Surrogate-model predictions

ML-predicted r2SCAN+rVV10 predicts that the TiRe(110)/MgCu₂(111) interface has a work of separation of 3.86 J/m². ML-predicted r2SCAN+rVV10 gives the NiSb(0001)/Ti₂O(01-11) interface a work of separation of 3.14 J/m². ML-predicted r2SCAN+rVV10 gives the LiTl(111)/Pt(111) interface a work of separation of 3.07 J/m². ML-predicted r2SCAN+rVV10 gives the HfTe₂(0001)/Re(0001) interface a work of separation of 1.25 J/m². ML-predicted r2SCAN+rVV10 gives the monoclinic MoO₂(100)/NbTe₂(20-1) interface a work of separation of 0.5 J/m². ML-predicted r2SCAN+rVV10 predicts that the NbRu(101)/Pd₁₃Te₃(100) interface has a work of separation of 3.83 J/m². ML-predicted r2SCAN+rVV10 gives Pmmn TaNi3(100) on P63/mmc Tl(0001) a work of separation of 2.19 J/m². ML-predicted r2SCAN+rVV10 gives the PtAl(100)/Au(111) interface a work of separation of 2.52 J/m². ML-predicted r2SCAN+rVV10 gives the HfW₂(110)/NbSb₂(001) interface a work of separation of 3.94 J/m². ML-predicted r2SCAN+rVV10 gives the Ca₃PN(100)/ZnTe(110) interface a work of separation of 0.81 J/m². ML-predicted r2SCAN+rVV10 predicts that the NbPd₃(001)/Pt₃Si(10-1) interface has a work of separation of 4.01 J/m². ML-predicted r2SCAN+rVV10 gives the perovskite CaSnO₃(100)/cubic PbTiO₃(110) interface a work of separation of 2.82 J/m². ML-predicted r2SCAN+rVV10 gives the RbYS₂(10-14)/KPrS₂(10-14) interface a work of separation of 0.97 J/m². ML-predicted r2SCAN+rVV10 gives the Ni₃S₂(01-12)/Ta₂B(001) interface a work of separation of 3.95 J/m². ML-predicted r2SCAN+rVV10 gives the CoSi(110)/PaN(100) interface a work of separation of 2.32 J/m². ML-predicted r2SCAN+rVV10 gives the TiTe₂(0001)/TaS₂(0001) interface a work of separation of 0.34 J/m². ML-predicted r2SCAN+rVV10 predicts that the CuAl(001)/SrMoO₄(001) interface (remark: this method failed a lab check: work of separation) has a work of separation of 1.07 J/m². ML-predicted r2SCAN+rVV10 gives Pmc21 InGaN2(100) [wurtzite (11-20)] on I-4 Cu2ZnSnSe4(100) a work of separation of 1.21 J/m². ML-predicted r2SCAN+rVV10 gives the IrO₂(100)/LaRu₂(110) interface a work of separation of 4.44 J/m². ML-predicted r2SCAN+rVV10 gives the Hf₃AlN(010)/NbGe₂(0001) interface a work of separation of 4.18 J/m². ML-predicted r2SCAN+rVV10 gives the ZnGeP₂(110)/CaTiO₃(001) interface a work of separation of 1.04 J/m². ML-predicted r2SCAN+rVV10 predicts that Pm-3m LiTl(110) on Pm-3m PdCu3(110) has a work of separation of 2.31 J/m². ML-predicted r2SCAN+rVV10 gives the NaHF₂(01-12)/SnO₂(110) interface a work of separation of 0.95 J/m². ML-predicted r2SCAN+rVV10 gives C2 Ni5Ge3(100) on Fd-3m C(111) (remark: this method failed a lab check: work of separation) a work of separation of 4.65 J/m².